To the reader: each result here is what a machine-learned model estimates the named functional would give, not a calculation or measurement. Some random noise has been added.

The ML-HSE06 data give the pair binding energy for a complex of F at an interstitial site and the Ni_Al substitutional defect at nearest-neighbour separation in rhombohedral LaAlO3 (remark: all defects neutral) as about 0.9 eV.
If you need the interface segregation energy (referenced to the dopant inside the semiconductor, negative if the best interface site attracts it) for the Se-on-Si substitution at the interface that Si(001) forms with AuCu (remark: an idealized interface), ML-r2SCAN gives about -1.82 eV.
[ML-HSE06] The incremental interstitial binding energy for the Al_i defect bound to a vacancy whose nearest neighbours include four Bi in Ge (Fd-3m) (remark: all defects neutral) is about 1.0 eV.
If ML-r2SCAN is used for the PdAs2/Si(001) heterointerface hosting the Ni interstitial (remark: an idealized interface), the resulting interfacial dopant segregation energy is -1.31 eV.
Property: relaxed separation work (lower of the values for leaving the impurity on the film or on the substrate); system: a film of Sb(0001) on TiSi(210) (FeB structure) with N at 11.0 atoms per nm² at the interface (remark: this method has passed no lab check, and failed one on pairs that react); ML-r2SCAN+rVV10 value: 0.6 J/m².
In ML-r2SCAN, the interfacial segregation energy associated with an interface between NbGa3 and SiGe(001) containing F at an interstitial site (remark: an idealized interface) is -1.2 eV.
The ML-HSE06 result for the pair binding strength (energy by which the neutral pair lies below its separate neutral constituents) of the Ca-on-B substitution as a nearest neighbour of interstitial Nb in bulk hexagonal BN is about 5.9 eV.
